Estimates, from a fitted model

Columns: ML-estimated band gap [electron volts]; ML-estimated Debye temperature [K]; ML-estimated heat of formation [eV per atom]; ML-estimated bulk modulus K [GPa]; ML-estimated Young's modulus E [gigapascals]
TlCuHfO3 is 1.97 256 -2.15 90 94
Cs2Dy2Ti3O10 is 3.45 391 -3.30 100 141
Li2La4O7 is 4.96 391 -3.35 100 146
Sr20.58Ba0.42Cd4Bi18 is 0.34 161 -0.90 35 47.0
N0.94O0.06 is 6.10 129 0.33 4.3 5.6
Li2Ti0.97Zr0.03TeO6 (R3, #146) is 3.59 584 -2.25 110 187
Gd2Mg3Ta4Se16 is 0.87 220 -1.19 55 65
Ru0.88Ir0.12Se2 (Pa-3) is 0.78 378 -0.55 150 225
RbYbS4 (P4/nbm, #125) is 2.00 221 -1.34 34 43.7
Al0.1TePb0.9 is 0.45 163 -0.38 38 54
CsIn6Se8I3 is 2.00 144 -0.76 19 26.4
SiAg2CdS4 is 2.72 230 -0.57 61 47.8
Tl2Hg3O4 is 2.02 130 -0.54 36 33.3
Te0.96Se0.04S3 (R-3c, #167) is 1.87 176 0.01 15 23.9
PbMo0.8W0.2O4 is 3.44 236 -1.82 61 60
CAs2 is 1.20 291 0.40 36 63